Machine-learning estimates, not calculations

Formula; Functional; Remark; Work per unit area to separate the interface into two free surfaces [J m⁻²]
hexagonal palladium monotelluride (10-10)/rhombohedral cadmium cyanamide (01-12) interface; ML-r2SCAN+rVV10; this method failed a lab check: work of separation; 0.3
I4/mmm NbPd3(112) on P63/mmc RhTe(10-10); ML-r2SCAN+rVV10; -; 2.2
monoclinic Co2Al9 (101)/trigonal CaCd2Sb2 (0001) interface; ML-r2SCAN+rVV10; this method failed a lab check: work of separation; 1.5
trigonal Zr5Te6 (11-20)/rock-salt potassium iodide (110) interface; ML-r2SCAN+rVV10; this method failed a lab check: work of separation; 0.4